Mo₃Te₂Se₄ [No. 156] by ML-DFT-HSE06 => estimated band gap 0.83 eV